Compound, Space group, Case, Method, Remark, Result
RhSbO4, "C2/m, no. 12", Li at an interstitial site (Li_{i}), "an ML model of the study of a defect (r²SCAN, against HSE06's band edges, with one trapped carrier's self-interaction removed)", further charges may be stable, ΔEf of the defect at midgap under optimal growth conditions for its formation 0.58 eV
LiB (lithium monoboride), "R-3m, no. 166", (11-23) surface, ML-r²SCAN+rVV10, -, work function φ 2.87 eV